Output of a DFT surrogate:

[ML-r²SCAN+rVV10 with HSE06 band edges] monoclinic Ca₃WO₆(101̄) contacted by orthorhombic Pd₃S(001) (remark: this method failed a lab check): n-type SBH = 1.43 eV
[ML-HSE06] GaAl₂As₃ (space group #119), (100) surface plane, from the bulk band edges: VBM depth below vacuum = 5.66 eV
[ML-r²SCAN+rVV10] amorphous Si77Zr17B6 oxide (remark: a learned potential made the glass): E_form = -3.04 eV per atom
[ML-HSE06 + spin-orbit coupling] GaAs0.0625P0.9375/In0.3125Al0.25Ga0.4375P on Al0.9375Ga0.0625As(001) (remark: this method failed a lab check): conduction band offset E_c(In₀.₃₁₂₅Al₀.₂₅Ga₀.₄₃₇₅P) − E_c(GaAs₀.₀₆₂₅P₀.₉₃₇₅) = 0.16 eV
[ML-r²SCAN+rVV10 with HSE06 band edges] CuZn(110)/ZnWO₄(010) (wolframite structure) interface: n-type SBH = 0.66 eV
[ML-r²SCAN+rVV10 with HSE06 band edges] cubic KI(100)/tetragonal BaS₃(001) junction: valence band offset E_v(KI) − E_v(BaS₃) = 0.26 eV
[ML-HSE06] Mg3TeO6 (space group R-3), F on O's site (remark: further charges may be stable): E(+/0) - E_VBM = 4.06 eV
[ML-r²SCAN] BiZn₇ (space group #187): Drude plasma energy ħΩ_p = 6.52 eV
[ML-r²SCAN+rVV10] As₂Se₇ (space group #2): electron effective mass = 0.82 m_e
[ML-r²SCAN] CuTa on HfSiO₄ (remark: a learned potential made the glass): unrelaxed interfacial separation energy per unit area = 1.09 J m-2
[ML-r²SCAN+rVV10] Cs5K10Li2AgP6 (space group P-1): hole mass = 5.3 m_e
[ML-r²SCAN] Pb₃MnO₅ (space group #4), at 300 K: isotopically pure κ_ph = 1.23 W/(m K)
[ML-r²SCAN+rVV10] monolayer MoTe2 on Ta2Se: unrelaxed separation energy per unit area = 0.34 J m-2
[ML-r²SCAN+U] RaNi₄O₈ (space group #166): hole mass = 3.09 m_e
[ML-r²SCAN with HSE06 band edges] InAs(110) contacted by YSe (remark: this method failed a lab check): n-type SBH = -0.42 eV
[ML-r²SCAN+rVV10] I4/mcm BaTe2(101) on P4/nmm Ba2OTe(001) (remark: this method failed a lab check): work of interfacial separation = 0.46 J m-2